β-Ga1.5Al0.5O3–β-Al0.75In0.5Ga0.75O3 heterointerface, coherently strained to (001)-oriented β-Al0.25Ga1.75O3 / an ML model of a dielectric-dependent hybrid with spin–orbit coupling (remark: this method failed a lab check) / electron barrier from the first layer into the second: -0.4 eV
lutetium indium oxide LuIn3O6 (space group P3, trigonal) / ML-HSE / static dielectric constant: 13
TaB/Cd2SeTe(001) stack / ML-r²SCAN / interface energy: 1.8 J/m²
film of hexagonal Co(10-10) on C-type Dy2O3(110) / ML-r2SCAN+rVV10 with HSE06 band edges (remark: this method failed a lab check; 4f levels left out) / electron barrier: 1.9 eV
Na3AlH6 (space group R-3), at 300 K / ML-r²SCAN / isotopically pure lattice thermal conductivity: 4 W/(m K)
(30-31)-oriented ordered ScSb0.5P0.5 surface (space group P63/mmc, hexagonal) / ML-r²SCAN / work function: 4.2 eV
ordered K0.5Rb0.5Al3GeSb2 (space group Pm, monoclinic) / ML-HSE / predicted band gap: 0.7 eV
RuV2Se4 (space group P-1) / ML-r²SCAN / formation energy: -0.8 eV per atom
WIr2Al2Sb5 (space group I4/mmm), (110) surface / ML-r²SCAN / work function: 4.5 eV
YPt2/GaP(100) stack / ML-r²SCAN / interface energy: 0.4 J/m²
sodium cobalt tantalum oxide NaCoTaO4 (space group P21/c, monoclinic) / ML-r2SCAN+U / formation energy: -2.4 eV per atom
zinc-blende BeTe(110) on top of tetragonal GeO2(100), lattice match 2 / ML-r2SCAN+rVV10 with HSE06 band edges / valence offset (film less substrate): 3.6 eV
(10-14)-oriented Y8P3NS4 surface (space group R-3m, rhombohedral) / ML-r²SCAN / surface energy: 0.8 J/m²
NaCr4SiS8 (space group F-43m, cubic), neutral S vacancy defect (v_S), in the sulfur-rich limit / ML-r2SCAN+rVV10 / formation energy: 2.6 eV
Ti/Ga2AsSb(110) stack / ML-r²SCAN / interface energy: -0.8 J/m²
Rb-K-Ag-Ni compound Rb2KAg9Ni6 (space group Cmmm, orthorhombic) / ML-r²SCAN / phonon-limited resistivity at 300 K: 20 μΩ cm
GaN/In0.25Al0.6875Ga0.0625N on AlN(10−10) / ML-HSE06 with spin–orbit coupling (remark: this method failed a lab check) / electron barrier from the first layer into the second: -0.1 eV
amorphous Ni63W17Hf20 / ML-r²SCAN (remark: a learned potential made the glass) / formation energy: -0.1 eV/atom
two-layer MoPd2Te3 / ML-r2SCAN+rVV10 (remark: this method failed a lab check) / work of separation: 0.39 J/m²
silver manganese palladium oxide AgMnPd2O6 (space group C2/m, monoclinic), (001) surface plane / ML-r²SCAN / ionization energy: 4.7 eV
(100)-oriented sodium tetrathiophosphate surface (space group I-43m, cubic) / ML-r2SCAN+rVV10 / ionization energy: 6.0 eV
niobium rhodium arsenide NbRh5As (space group P4/mmm, tetragonal) / ML-r²SCAN / bulk modulus: 239 GPa
cubic SrMnO3(100) grown on rhombohedral Bi2GeTe4(0001) / ML-r2SCAN+rVV10 (remark: this method failed a lab check) / work of separation: 0.5 J/m²
Cd(0001)/1L-PdSe2 contact / ML-r2SCAN+rVV10 / unrelaxed work of separation: 0.5 J/m²